## C49-TiSi2/c-BN (001) Schottky contact
ML-r2SCAN with HSE06 band edges results
remark: this method failed a lab check
electron barrier: 3.12 eV

## AuGa/6H-SiC (000-1) Schottky contact
ML-r2SCAN with HSE06 band edges results
remark: this method failed a lab check
electron barrier: 2.07 eV

## ScB2/diamond (111) Schottky contact
ML-r2SCAN with HSE06 band edges results
remark: this method failed a lab check
electron barrier: 4.37 eV

## VRh/InAs (001) Schottky contact
ML-r2SCAN with HSE06 band edges results
remark: this method failed a lab check
electron barrier: -0.32 eV

## ErAu2 on 4H-SiC(0001)
ML-r2SCAN with HSE06 band edges results
remark: this method failed a lab check; 4f levels left out
electron barrier: 1.49 eV

## Rh2Si/Ga2AsP (110) Schottky contact
ML-r2SCAN with HSE06 band edges results
remark: this method failed a lab check
electron barrier: 1.02 eV

## VIr3 on CdSe(0001)
ML-r2SCAN with HSE06 band edges results
remark: this method failed a lab check
electron barrier: -0.31 eV

## HfMo2/GaN (000-1) Schottky contact
ML-r2SCAN with HSE06 band edges results
remark: this method failed a lab check
electron barrier: 0.60 eV

## Pd5B2 on O-terminated diamond(001)
ML-r2SCAN with HSE06 band edges results
remark: this method failed a lab check
electron barrier: 2.79 eV

## RuB2 on InAs(001)
ML-r2SCAN with HSE06 band edges results
remark: this method failed a lab check
electron barrier: -0.45 eV

## Ti2AlC/3C-SiC (001) Schottky contact
ML-r2SCAN with HSE06 band edges results
remark: this method failed a lab check
electron barrier: 0.20 eV

## ZrB2/3C-SiC (001) Schottky contact
ML-r2SCAN with HSE06 band edges results
remark: this method failed a lab check
electron barrier: 0.45 eV

## Zr5Si3/β-Ga2O3 (100) Schottky contact
ML-r2SCAN with HSE06 band edges results
remark: this method failed a lab check
electron barrier: 0.14 eV

## ScNi2/Si (110) Schottky contact
ML-r2SCAN with HSE06 band edges results
remark: this method failed a lab check
electron barrier: 0.41 eV

## Ti2In5/Si (111) Schottky contact, with interfacial F
ML-r2SCAN with HSE06 band edges results
remark: this method failed a lab check
electron barrier: 0.44 eV

## Ru/diamond (110) Schottky contact
ML-r2SCAN with HSE06 band edges results
remark: this method failed a lab check
electron barrier: 4.31 eV

## Sr5Si3/diamond (110) Schottky contact
ML-r2SCAN with HSE06 band edges results
remark: this method failed a lab check
electron barrier: 3.90 eV

## HfMo2/Ga2AsSb (001) Schottky contact
ML-r2SCAN with HSE06 band edges results
remark: this method failed a lab check
electron barrier: 0.06 eV

## TaNi2/Si (001) Schottky contact, with interfacial Y
ML-r2SCAN with HSE06 band edges results
remark: this method failed a lab check
electron barrier: 0.40 eV

## WRh3/InAlAs2 (001) Schottky contact
ML-r2SCAN with HSE06 band edges results
remark: this method failed a lab check
electron barrier: 0.68 eV

## ZrC/Ge (110) Schottky contact
ML-r2SCAN with HSE06 band edges results
remark: this method failed a lab check
electron barrier: 0.50 eV

## Nb3Os/AlGaSb2 (110) Schottky contact
ML-r2SCAN with HSE06 band edges results
remark: this method failed a lab check
electron barrier: 0.39 eV

## MoAl5 on Si(111), with segregated C
ML-r2SCAN with HSE06 band edges results
remark: this method failed a lab check
electron barrier: 0.56 eV

## Nb3Sb/ZnTe (110) Schottky contact
ML-r2SCAN with HSE06 band edges results
remark: this method failed a lab check
electron barrier: 1.16 eV